Within ML-DFT-r2SCAN, Mn6GaCo4Rh (Cmmm) is found to have a K of 166 GPa.
Within ML-DFT-r2SCAN, monoclinic C<sub>9</sub>H<sub>9</sub>NO<sub>2</sub> (P2<sub>1</sub>) is found to have a predicted hydrostatic deformation potential of the gap (dE_g/dlnV) of 1.34 eV.
Within ML-DFT-r2SCAN, trigonal Ta<sub>3</sub>PaGe<sub>2</sub>N<sub>2</sub> (P3m1) is found to have a R at λ = 650 nm of 55.3 %.
tetragonal SrTiSiNi<sub>7</sub>Sb<sub>3</sub> (I-4m2) was studied in ML-DFT-r2SCAN, where its luminous transmittance of a 10 nm thick film equals 26.3 %.
Ba3Sr5ZnGa2Pt (Amm2) was studied in ML-DFT-r2SCAN, where its real relative permittivity (n² − k²) at 633 nm equals -4.6.
Within ML-DFT-r2SCAN, monoclinic Al<sub>2</sub>CuAu<sub>6</sub>In (C2/m) is found to have a Fermi-surface rms average of v<sub>F</sub> of 9.6 ×10⁵ m/s.
orthorhombic LaMgNpO<sub>6</sub> (Cmcm) was studied in ML-r2SCAN + SOC, where its magnitude of the conduction-band spin splitting equals 0.0 meV.
rhombohedral Cr<sub>2</sub>W<sub>3</sub> (R-3m) was studied in ML-DFT-r2SCAN, where its R at λ = 550 nm equals 57.6 %.